Rough figures, taken from calculations and perturbed at random

monoclinic HfO2 (P21/c), Sc on Hf's site next to interstitial F by approximate HSE (remark: the host may rearrange around Sc_Hf–F_i(-1); Sc_Hf–F_i can rearrange into a lower defect) → charge-state transition level (-/2-) referenced to the VBM 1.23 eV